Estimates, from a fitted model

Columns: ML-estimated lattice contribution to the thermal conductivity [W/m·K]; ML-estimated characteristic Debye temperature [K]; ML-estimated formation enthalpy [eV/atom]; ML-estimated highest optical phonon frequency [cm-1]; ML-estimated thermal conductivity κ [W/(m K)]
ZrFeBi (F-43m, no. 216) = 6.0, 265, -0.33, 230, 9.4
Ba5Ga2Bi6 = 0.64, 147, -0.87, 170, 0.63
ScSiTe₃ = 2.24, 193, -0.80, 510, 1.81